Machine-learning estimates, not calculations

With ML-r²SCAN+rVV10, we obtain for Ru5Si3(010) (Pbam)/ZrN(100) (Fm-3m) an ideal work of separation of 2.94 J/m2.

With ML-r²SCAN+rVV10, we obtain for ZrSi2(010) (Cmcm)/Hf3AlN(001) (Cmcm) an ideal work of separation of 3.54 J/m2.

With ML-r²SCAN+rVV10, we obtain for Tc(10-10) (P6_3/mmc)/Al(100) (Fm-3m) an ideal work of separation of 4.19 J/m2.

Calculations on TiRu(111) (Pm-3m)/Ba2ZnSb2(010) (Ibam) with ML-r²SCAN+rVV10 (remark: this method failed a lab check: work of separation) yield an ideal work of separation of 1.83 J/m2.

With ML-r²SCAN+rVV10, we obtain for BaCl2(001) (Pnma)/GeSe(100) (Pnma) an ideal work of separation of 0.33 J/m2.

With ML-r²SCAN+rVV10, we obtain for Cd2GeAs4(001) (Pnma)/YTaO4(010) (P2/c) an ideal work of separation of 0.49 J/m2.

With ML-r²SCAN+rVV10, we obtain for Nb5Se4(110) (I4/m)/TaS2(0001) (P6_3/mmc) an ideal work of separation of 0.8 J/m2.

Calculations on Mo3Si(110) (Pm-3n)/BaPbO3(001) (Imma) with ML-r²SCAN+rVV10 (remark: this method failed a lab check: work of separation) yield an ideal work of separation of 4.31 J/m2.

With ML-r²SCAN+rVV10, we obtain for Nb3Te(110) (Pm-3n)/Fe3C(010) (Pnma) an ideal work of separation of 4.56 J/m2.

Calculations on TiIr3(110) (Pm-3m)/Au(100) (Fm-3m) with ML-r²SCAN+rVV10 yield an ideal work of separation of 3.6 J/m2.

Calculations on Bi(01-12) (R-3m)/SrTe(100) (Fm-3m) with ML-r²SCAN+rVV10 (remark: this method failed a lab check: work of separation) yield an ideal work of separation of 0.45 J/m2.

With ML-r²SCAN+rVV10, we obtain for I-42d AgGaTe2(101) on Immm RbO(011) an ideal work of separation of 0.31 J/m2.